compound; space group; system; theory; remark; result
Zn2SnSiN4; Pmn21; oxygen atom occupying a nitrogen lattice site (O_N); ML-r2SCAN with HSE06 band edges; further charges may be stable; E(0/+1) - E_VBM 2.55 eV
Si0.51Mg0.32Y0.17OxNy glass (N/(N+O) = 0.22); -; -; ML-r²SCAN; a learned potential made the glass; predicted bandgap energy with band tails included 3.57 eV
K4FeTe3; C2/m; -; ML-r²SCAN; -; r2SCAN electronic dielectric constant 4.21
Pt(111) on LaGaO3(120) (orthorhombic perovskite structure); -; -; ML-r2SCAN+rVV10 with HSE06 band edges; -; n-type barrier height 3.11 eV
C8H14O4; P1; carbon diffusion via vacancies, ion charge: 1, path: the easiest; ML-r2SCAN on a learned potential's paths; -; barrier height for migration 0.98 eV
Mo2TiB2; Immm; boron diffusion via vacancies, path: the easiest; ML-r2SCAN on a learned potential's paths; -; barrier height for migration 2.45 eV
Zr2Mg4PtAu; Amm2; -; ML-r²SCAN; -; free-carrier plasma frequency 3.17 eV
amorphous Ga46Se54; -; -; ML-r2SCAN+rVV10; a learned potential made the glass; Young's modulus 44.2 GPa
P212121 BeO2H2(001) on Pm-3m PdCu3(100); -; -; ML-r2SCAN+rVV10; this method failed a lab check; ideal work of separation (W_sep) 1.02 J/m^2
CaZrN2; R-3m; -; ML-r²SCAN; -; r2SCAN electronic dielectric constant 8.5
LuTaO4; P2/c; interstitial Ta; ML-DD-RSH-CAM; further charges may be stable; E(-1/0) - E_VBM 5.53 eV
CsGaMo2O8; C2/m; -; ML-r²SCAN; -; r2SCAN electronic dielectric constant 2.96